## Zn0.375Cd0.625Se/ZnSe on InP(001)
ML-HSE06 + spin-orbit coupling results
remark: this method failed a lab check
valence-band edge of Zn0.375Cd0.625Se above that of ZnSe: -0.13 eV

## AlGaAs (81.25% Al)/In0.3125Al0.625Ga0.0625P heterojunction, strained to In0.25Al0.125Ga0.625As (110)
ML-HSE06 + spin-orbit coupling results
remark: this method failed a lab check
valence-band edge of Al0.8125Ga0.1875As above that of In0.3125Al0.625Ga0.0625P: 0.29 eV